Estimated by a model fitted to DFT

When Ag on Si's site next to interstitial Fe in diamond cubic Si [Fd-3m] is calculated with estimated DFT-HSE06 (remark: shallow levels aren't counted), the trap depth Ec − Et (−/0) is 0.43 eV.